{"compound": "scandium arsenate", "space_group": "I4₁/amd, no. 141", "system": "temperature: 300", "method": "ML-r2SCAN meta-GGA", "mean lattice thermal conductivity with one isotope of each element at 300 K by the Boltzmann equation in r2SCAN [W/(m K)]": 9.7}
{"compound": "BaTiGe₂O₇", "space_group": "C2, no. 5", "system": "at 300 K", "method": "ML-r2SCAN meta-GGA", "isotopically pure lattice thermal conductivity [W/(m K)]": 3.7}